Values estimated by a neural network for real and hypothetical materials (not calculations):

1. NiAl (110)/1L-BiOBr contact: ML-r2SCAN+rVV10 work of separation without relaxation 0.3 J/m^2
2. GdB6 contact to CdSe (0001): ML-r²SCAN γ_int -0.1 J/m^2
3. InSiTe glass (atomic ratio In:Si:Te = 14:32:54): ML-r2SCAN+rVV10 (remark: a learned potential made the glass) material density 4.7 g/cm³
4. LiGaO2 in Ima2, orthorhombic, temperature: 300: ML-r²SCAN Tr(κL)/3 of the isotopically pure material at 300 K (BTE, r2SCAN functional) 25 W/(m·K)
5. CaSiBi2 in I-42d: ML-r²SCAN estimated bandgap 0.0 eV
6. HfZr5N6 in P63/mcm, hexagonal: ML-r2SCAN, from the Fermi surface average Drude plasma frequency 3.6 eV
7. NaLi3S2 in P-3m1, Na and Li on each other's sites, charge: 0: ML-r²SCAN site-exchange energy for two neighboring atoms 0.4 eV
8. Nb in Im-3m, cubic, single scandium impurity atom: ML-r²SCAN dissolution energy from the elemental solute 0.6 eV
9. Ra2CaMoO6 in P21/c, Ho on Ca's site: ML-r2SCAN with HSE06 band edges (remark: further charges may be stable; 4f levels left out) ε(0/+) − Ev 3.1 eV
10. Ti3Al4Cu12Pd6Pt6 in I-42m, tetragonal: ML-r²SCAN E_form -0.5 eV atom⁻¹
11. PdSb on ZnO(0001): ML-r2SCAN with HSE06 band edges (remark: this method failed a lab check) electron barrier height -0.3 eV
12. LiMnCl3 in C2/m, monoclinic: ML-r2SCAN+U+rVV10 modulus of rigidity (G) 13 GPa
13. PrYSiO4Te in Pbcm, orthorhombic: ML-r²SCAN modulus of rigidity (G) 56 GPa
14. Si4H8Li2N8S10 in P-1: ML-r2SCAN+rVV10 effective mass (holes) 5 m_e
15. Ba2PdZn7 in P-4m2, tetragonal: ML-r²SCAN E_form -0.3 eV atom⁻¹
16. rhombohedral CaSnO3 (01-12)/tetragonal SrMoO4 (001): ML-r2SCAN+rVV10 with HSE06 band edges hole barrier from CaSnO3 into SrMoO4 0.7 eV
17. Al2MoPS5 in C2/m, monoclinic: ML-HSE06 electronic contribution to the dielectric constant 6.4
18. WNi2Pd6 in C2/m, monoclinic: ML-r²SCAN ωp 3.2 eV
19. La2GaAlO6 in C2/m, monoclinic: ML-r²SCAN E_form -3.3 eV atom⁻¹
20. RhPt3Ge4 (10-11) in P-3m1, trigonal: ML-r²SCAN work function 4.8 eV
21. Li2B2Te5 in Cmcm, (100) surface: ML-r2SCAN+rVV10 surface energy per unit area 0.2 J/m^2
22. NiCo5Al2 in P4/mmm, tetragonal: ML-r²SCAN ħω_p (r²SCAN) 5.5 eV
23. Hf in P63/mmc, hexagonal, single tin impurity atom: ML-r²SCAN dissolution energy from the elemental solute -0.8 eV
24. La6SbS5 in C2/m, monoclinic: ML-r2SCAN+rVV10 bulk modulus B0 80 GPa